Rough figures, taken from calculations and perturbed at random

{"compound": "alpha-alumina", "system": "complex formed by a C-on-Al substitution and a Si-on-Al substitution", "method": "approximate HSE06 hybrid DFT", "remark": "C_Al–Si_Al(-4) can rearrange into a lower defect; C_Al–Si_Al(-4) has rearranged away from the named sites; the host may rearrange around C_Al–Si_Al(-4); C_Al–Si_Al(-4) may not be converged; the host may rearrange around C_Al(-3); some electrons of Si_Al(-3) may be the host's own", "complex binding energy (E_F at the CBM, positive means attraction) [eV]": 2.03}
{"compound": "monoclinic hafnium oxide", "system": "complex formed by a C-on-O substitution and a Sr-on-Hf substitution", "method": "approximate HSE06 hybrid DFT", "remark": "C_O–Sr_Hf(+4) may not be converged; the host may rearrange around C_O(+6); C_O(+6) may not be converged", "complex binding energy (C(O)^{+6} + Sr(Hf)^{-2} -> (C(O)-Sr(Hf))^{+4}, positive means attraction) [eV]": 3.33}
{"compound": "beta-Ga2O3", "space_group": "C2/m", "system": "Ca on Ga's site next to Li on Ga's site", "method": "approximate HSE06 hybrid DFT", "complex binding energy (Ca(Ga)^{-1} + Li(Ga)^{+1} -> (Ca(Ga)-Li(Ga))^{0}, positive means attraction) [eV]": 1.22}
{"compound": "4H-SiC", "space_group": "P63mc", "system": "Be on Si's site next to Ge on Si's site", "method": "approximate HSE06 hybrid DFT", "complex binding energy (Be(Si)^{0} + Ge(Si)^{0} -> (Be(Si)-Ge(Si))^{0}, positive means attraction) [eV]": 0.09}
{"compound": "HZO", "space_group": "#7", "system": "complex formed by an Al-on-Hf substitution and a Ti-on-Hf substitution, ordered mixed crystal", "method": "approximate HSE06 hybrid DFT", "remark": "Al_Hf–Ti_Hf can rearrange into a lower defect", "complex binding energy (E_F at the CBM, positive means attraction) [eV]": -0.01}
{"compound": "gallium nitride", "system": "complex formed by an O-on-N substitution and a F interstitial defect", "method": "approximate HSE06 hybrid DFT", "remark": "F_i can rearrange into a lower defect", "complex binding energy (neutral pair from neutral constituents, positive means attraction) [eV]": 3.3}
{"compound": "monoclinic ZrO2", "space_group": "P21/c", "system": "N on O's site next to Nb on Zr's site", "method": "approximate HSE06 hybrid DFT", "remark": "N_O–Nb_Zr(+5) may not be converged", "complex binding energy (N(O)^{+4} + Nb(Zr)^{+1} -> (N(O)-Nb(Zr))^{+5}, positive means attraction) [eV]": -0.7}
{"compound": "silicon", "system": "complex formed by an Au substitutional and a Sb substitutional", "method": "approximate HSE06 hybrid DFT", "complex binding energy (neutral pair from neutral constituents, positive means attraction) [eV]": 1.2}